Surrogate-model predictions

[surrogate r2SCAN+rVV10] PtTe(0001) grown on CuGaSe₂(110) (remark: this method failed a lab check: work of separation): work of separation = 0.31 J/m²
[surrogate r2SCAN+rVV10] Pnma TiB(001) on Fm-3m LaS(100): work of separation = 2.04 J/m²
[surrogate r2SCAN+rVV10] Pnna GeAsSe(001) on Fm-3m PrN(100): work of separation = 0.53 J/m²
[surrogate r2SCAN+rVV10] TiN(001) on Sr-ended SrSnO3(010) (orthorhombic perovskite structure) (remark: this method failed a lab check: a work of adhesion's change between two substrates): work of separation = 1.17 J/m²
[surrogate r2SCAN+rVV10] SrNbO₃(010) grown on t-HfO₂(001) (remark: this method failed a lab check: work of separation): work of separation = 1.47 J/m²
[surrogate r2SCAN+rVV10] TiGe₂(010) grown on hexagonal C(0001): work of separation = 0.38 J/m²
[surrogate r2SCAN+rVV10] SrMnO₃(100) grown on Sr₂Ta₂O₇(010): work of separation = 1.33 J/m²
[surrogate r2SCAN+rVV10] K(111) grown on YI₃(0001) (remark: this method failed a lab check: work of separation): work of separation = 0.3 J/m²
[surrogate r2SCAN+rVV10] GaP(111)A grown on ZrMo₂O₈(201̄): work of separation = 1.07 J/m²
[surrogate r2SCAN+rVV10] ZrSi(010) grown on Bi₂Te₃(0001) (remark: this method failed a lab check: work of separation): work of separation = 0.59 J/m²
[surrogate r2SCAN+rVV10] YF₃(101) grown on RbTmS₂(0001): work of separation = 0.37 J/m²
[surrogate r2SCAN+rVV10] Ti₉Se₂(010) grown on Rb₂O(100) (remark: this method failed a lab check: work of separation): work of separation = 0.4 J/m²
[surrogate r2SCAN+rVV10] TiRu(110) grown on NdGa₂(0001): work of separation = 3.29 J/m²
[surrogate r2SCAN+rVV10] Co₂MnAl(100) grown on Ca₂ZnN₂(001) (remark: this method failed a lab check: work of separation): work of separation = 2 J/m²
[surrogate r2SCAN+rVV10] hexagonal NbN(101̄0) grown on PtSn₂(110): work of separation = 1.1 J/m²
[surrogate r2SCAN+rVV10] Pm-3m SrMg(100) on Pa-3 MgSe2(100) (remark: this method failed a lab check: work of separation): work of separation = 3.32 J/m²
[surrogate r2SCAN+rVV10] CdSiAs₂(101) grown on NaH(100): work of separation = 0.3 J/m²
[surrogate r2SCAN+rVV10] SrMg₂Sb₂(101̄1) grown on CaBr₂(100): work of separation = 0.33 J/m²
[surrogate r2SCAN+rVV10] PaIr₃(110) grown on Nd₂S₃(101) (remark: this method failed a lab check: work of separation): work of separation = 2.15 J/m²
[surrogate r2SCAN+rVV10] V₂GaC(0001) grown on Nb₂O₅(001) (remark: this method failed a lab check: work of separation): work of separation = 2.86 J/m²
[surrogate r2SCAN+rVV10] Co₂Si(100) grown on PbTi₃O₇(100) (remark: this method failed a lab check: work of separation): work of separation = 1.41 J/m²
[surrogate r2SCAN+rVV10] Im-3 IrP3(100) on P-4m2 Si3Ge(110) [diamond structure (100)]: work of separation = 1.82 J/m²
[surrogate r2SCAN+rVV10] ScPtSb(110) grown on Ca₃PN(110): work of separation = 1.61 J/m²
[surrogate r2SCAN+rVV10] HfB₂(101̄1) grown on LaZn(110): work of separation = 2.81 J/m²
[surrogate r2SCAN+rVV10] InP(110) grown on Ba₂PdF₆(100): work of separation = 0.88 J/m²
[surrogate r2SCAN+rVV10] Hf(0001) on MgAl2O4(001) (spinel structure) (remark: this method failed a lab check: a work of adhesion's change between two substrates): work of separation = 1.29 J/m²
[surrogate r2SCAN+rVV10] V₃S(110) grown on NbTe₄(110): work of separation = 1.22 J/m²
[surrogate r2SCAN+rVV10] Gd₂BiO₂(001) grown on HfW₂(111): work of separation = 3.36 J/m²
[surrogate r2SCAN+rVV10] CrB₄(001) grown on Pd(100): work of separation = 4.52 J/m²
[surrogate r2SCAN+rVV10] Ti(0001) grown on LuIr₂(111): work of separation = 5.59 J/m²
[surrogate r2SCAN+rVV10] CuAu(101) on WSi2(110) (molybdenum disilicide structure) (remark: this method has passed no lab check, and failed one on pairs that react): work of separation = 2.92 J/m²
[surrogate r2SCAN+rVV10] V(110) grown on t-HfO₂(101) (remark: this method failed a lab check: work of separation): work of separation = 2.6 J/m²